Compound, Space group, Theory, Result
NaScZn6Te4S4, "Pc, monoclinic", ML-r²SCAN shifted to the HSE06 gap, direct absorption onset at α = 10 μm⁻¹ 3.34 eV
manganese ruthenium oxide Mn2RuO6, "P-3c1, trigonal", ML-r²SCAN+U+rVV10, first moment of the normalized phonon density of states 405 cm^-1
BaGeTeSe2S3, "P1, triclinic", ML-r²SCAN and r²SCAN+rVV10, refractive index anisotropy (Δn) 0.366
Si3SnO8, P-43m, ML-r²SCAN, vib. free energy (298 K) 71 meV per atom